Estimates, from a fitted model

For each compound: ML-estimated band gap [eV]; ML-estimated shear modulus [gigapascals]; ML-estimated bulk modulus K [GPa]; ML-estimated Debye characteristic temperature [kelvin]; ML-estimated coefficient of thermal conductivity [W m⁻¹ K⁻¹]
Ge0.95C0.05 | 0.59 52 80 366 10.5
SbCoO<sub>3</sub> | 2.37 61 118 438 4.73
Te<sub>5</sub>Zn<sub>0.5</sub>Cd<sub>0.5</sub>Se | 0.81 14.3 27.6 166 0.54
Al<sub>1.4</sub>In<sub>0.6</sub>BP<sub>3</sub>O<sub>12</sub> | 6.23 39.7 54 518 3.07
Zn<sub>0.99</sub>In<sub>0.01</sub>Se | 2.68 28.1 63 275 11.6
cesium hexabromobismuthate(III) (Cs<sub>3</sub>BiBr<sub>6</sub>) | 2.94 5.7 11.4 109 0.291
AgCsTe<sub>4</sub> | 0.78 9.1 17.3 127 0.458
CdBaGeSe<sub>4</sub> | 2.55 15.7 30.3 186 0.80
B<sub>2</sub>ZnS<sub>4</sub> | 3.56 50 90 473 7.3
Sn<sub>3</sub>MnLi<sub>2</sub>Se<sub>8</sub> | 1.14 16.7 34.6 200 0.89
BaSe0.03S0.97 | 3.72 26.3 47.1 242 3.98
ZrK<sub>2</sub>TeO<sub>6</sub> | 3.66 99 149 595 6.4
Sm<sub>4</sub>Te<sub>3</sub>O<sub>4</sub> | 1.46 32.5 79 247 3.87
CsPb2Cl3.44Br1.56 | 4.10 8.5 16.2 129 0.329
Li<sub>2.3</sub>Cs<sub>0.7</sub>TeHO<sub>4</sub> | 4.25 15.3 27.5 266 0.99
Li<sub>5</sub>Ca<sub>9</sub>B<sub>7</sub>S<sub>15.75</sub>O<sub>5.25</sub>F<sub>2</sub> | 4.06 23.4 45.1 357 1.78
InHg<sub>2</sub>AgSe<sub>4</sub> | 0.43 14.5 47.7 156 0.87
Co<sub>0.98</sub>O<sub>6</sub>Sb<sub>2</sub>Zn<sub>0.02</sub> | 1.91 89 185 529 14.6
Cs2SnI4.8Cl1.2 | 1.55 5.01 10.2 102 0.403
TlKO<sub>2</sub> | 2.48 36.1 84 290 3.19
Cu<sub>2</sub>TiRb<sub>2</sub>Se<sub>4</sub> | 1.80 17.2 30.2 207 0.98
GeSbInS<sub>4</sub> | 2.12 16.0 25.6 218 0.92
CuBa<sub>2</sub>S<sub>3</sub> | 1.68 24.9 50 250 1.05
Ag<sub>0.03</sub>Ba<sub>0.97</sub>SiO<sub>3</sub> | 4.19 34.7 70 373 2.17
Ca<sub>0.21</sub>Sr<sub>0.79</sub>MnO<sub>3</sub> (space group Pnma) | 1.70 93 158 545 2.32
La<sub>1.2</sub>Bi<sub>0.8</sub>S<sub>3</sub> (space group C2/m) | 1.19 30.0 59 248 0.80
K7.76Na0.24GeSb4 | 0.83 7.7 16.9 170 0.65
Cd3Er2H3B5O15 | 4.46 41.4 104 406 2.04
trisodium phosphate (Na<sub>3</sub>PO<sub>4</sub>) (space group Pmn2<sub>1</sub>) | 6.15 27.9 53 475 2.64
MoTb<sub>2</sub>La<sub>2</sub>O<sub>9</sub> | 2.72 59 122 397 1.23
Bi<sub>8</sub>Cu<sub>3</sub>Rb<sub>2</sub>Se<sub>16</sub> | 0.53 15.6 35.3 159 0.495
Sn0.11TePb0.89 | 0.20 23.7 41.3 174 1.59